Properties predicted by machine learning for possibly hypothetical materials.

compound, symmetry, case, functional, remark, result
C14H14HgN6O3S2, C2/c, -, ML-r²SCAN+rVV10, -, energy of formation -0.1 eV per atom
Ga1 Ge1 Li1 O4, I-4, -, ML-DFT-r2SCAN, without LO-TO splitting, top optical phonon 805 cm⁻¹
Cu9 O2 S22 Sr6, R-3, -, ML-DFT-r2SCAN, without LO-TO splitting, top optical phonon 644 cm⁻¹
In0.0625Al0.9375As/In0.6875Al0.3125As0.25P0.75 on In0.375Ga0.625P(001), -, -, ML-HSE06 + SOC, this method failed a lab check, hole barrier from the first layer into the second -0.1 eV
Ta3NbMo4 intermetallic, P4/mmm, (001) surface plane, an ML model of the study of adsorption in HSE06 (starting from r²SCAN's structures), -, adsorption energy of COOH by HSE06 -2.4 eV
amorphous (ZnO)0.596(ZrO2)0.281(In2O3)0.124, -, -, ML-r²SCAN+rVV10, a learned potential made the glass, Young's modulus 106 GPa
SrZr2O5 (strontium zirconium oxide), Pna2_1, -, "ML-r²SCAN+U, with HSE06's ε∞", -, static permittivity 24
La3 N7 Ni3 Y6 Yb3, Cmcm, -, ML-DFT-r2SCAN, -, bulk modulus 99 GPa
CuSe2 contact on BAs(110), -, -, ML-DFT-r2SCAN, -, interface energy 0.8 J/m²
Amm2 BaTiO3(100) on Pnna GeAsSe(001), -, -, ML-r²SCAN+rVV10 with HSE06 band edges, -, valence offset (film less substrate) -0.5 eV
amorphous (SnO2)0.624(Al2O3)0.185(In2O3)0.089(GeO2)0.102, -, -, ML-r²SCAN with HSE06's shift, a learned potential made the glass; this method failed a lab check, estimated Tauc gap 2.8 eV
CsSbB2O6, Pmn21, "(100) surface, from the bulk band edges", ML-DFT-HSE06, -, ionization potential 8.2 eV
Co1 Ga4 La4 Pd1 Zr3, C2/c, -, ML-DFT-r2SCAN, -, estimated band gap 0.0 eV
LaGaPo2, C2, -, ML-r²SCAN+rVV10, -, hole mass 0.31 m_e
MoSi2, Fddd, "Si migration by the vacancy mechanism, path: the easiest", ML-r²SCAN on a learned potential's paths, -, migration barrier 0.4 eV
single-layer HfSe2 on a ZrSiS electrode, -, -, ML-r²SCAN+rVV10, -, unrelaxed work of separation 0.3 J/m²
amorphous Be0.9Al0.1O0.64N0.27/GaN, -, -, ML-r²SCAN with hybrid band edges, a learned potential made the glass; this method failed a lab check, electron barrier 2.6 eV
"GaSb0.5As0.5/In0.8125Al0.1875As0.8125P0.1875 heterojunction, (001) orientation, at the in-plane lattice constant of In0.3125Ga0.6875Sb", -, -, ML-HSE06 + SOC, this method failed a lab check, hole barrier from the first layer into the second 0.5 eV
Sc2Ni2Ga intermetallic, Cmmm, -, ML-DFT-r2SCAN, -, plasma frequency 4.7 eV
Ca1 Mn3 O12 Sr3 Ti1, Pma2, -, ML-r²SCAN+U, -, estimated band gap 0.9 eV
amorphous Mg0.44Si0.43Ti0.13O0.846N0.476, -, -, an ML model of a learned potential, -, density 3.0 g/cm³
B (elemental boron), Pnnm, point defect H_i, ML-r²SCAN with HSE06 band edges, further charges may be stable, transition level above valence band (+1/0) 2.2 eV
amorphous Mo59Si41 (at.%), -, -, ML-DFT-r2SCAN, a learned potential made the glass, formation energy -0.1 eV/atom
CuAl2 on BAs(001), -, -, ML-DFT-r2SCAN, -, interface energy 1.0 J/m²